Estimated by a model fitted to DFT

β-Co(111)/monoclinic MoO2(010) junction / surrogate r2SCAN+rVV10 / work of separation 2.02 J m-2
orthorhombic CrB(021)/B2 NdCd(111) junction / surrogate r2SCAN+rVV10 / work of separation 3.47 J m-2
hexagonal MoC(10-10)/hexagonal Re(10-10) junction / surrogate r2SCAN+rVV10 / work of separation 5.65 J m-2
full-Heusler Co2FeGa(100)/emplectite BiCuS2(001) junction / surrogate r2SCAN+rVV10 (remark: this method failed a lab check: work of separation) / work of separation 1.94 J m-2
hexagonal AlB2(0001)/hexagonal NiAs(10-11) junction / surrogate r2SCAN+rVV10 / work of separation 2.74 J m-2
L12 ThRh3(111)/trigonal Ho2O2Se(0001) junction / surrogate r2SCAN+rVV10 (remark: this method failed a lab check: work of separation) / work of separation 1.6 J m-2
Pm-3m VRh3(100) on I4/mmm K2HgO2(001) / surrogate r2SCAN+rVV10 (remark: this method failed a lab check: work of separation) / work of separation 0.64 J m-2
SrO-terminated SrTiO3(001) (cubic perovskite structure) with a Be(0001) overlayer / surrogate r2SCAN+rVV10 (remark: this method failed a lab check: a work of adhesion's change between two substrates) / work of separation 1.04 J m-2
face-centered cubic Pd(110)/tetragonal CuAl2(211) junction / surrogate r2SCAN+rVV10 / work of separation 4.69 J m-2
hexagonal V2AlC(10-10)/tetragonal AgInS2(101) junction / surrogate r2SCAN+rVV10 (remark: this method failed a lab check: work of separation) / work of separation 1.38 J m-2
Cu3Au-type HfIr3(111)/hexagonal Nb2AlC(0001) junction / surrogate r2SCAN+rVV10 / work of separation 5.88 J m-2
MgCu2-type ScNi2(111)/rhombohedral Pt3Te4(0001) junction / surrogate r2SCAN+rVV10 / work of separation 2.1 J m-2